Machine-learning estimates, not calculations

alpha-Al2O3, Fe at the Al position adjacent to F at the O position (FeAl–FO) / estimated HSE06 hybrid DFT (remark: shallow levels aren't counted) / transition level above valence band (0/-1): 6.82 eV
beta-SiC, missing C atom adjacent to Sn at the C position (VC–SnC) / ML-HSE06 hybrid DFT (remark: shallow levels aren't counted) / transition level above valence band (+2/0): 1.56 eV
HfZrO4 in Pc, Ta at the Hf position adjacent to P at the Hf position (TaHf–PHf), an ordered alloy / estimated HSE06 hybrid DFT (remark: shallow levels aren't counted) / transition level above valence band (+2/0): 4.18 eV
alpha-quartz SiO2 in P3221, Se at the O position adjacent to C at the O position (SeO–CO) / estimated HSE06 hybrid DFT (remark: shallow levels aren't counted) / transition level above valence band (-1/-2): 5.41 eV